A fitted model's guesses for real and hypothetical materials (not calculations).

When N on O's site in MgGa2O2S2 in R-3m is calculated with ML-r2SCAN+rVV10 with HSE06 band edges (remark: further charges may be stable), the (0/-) acceptor level above the valence band is 1.30 eV.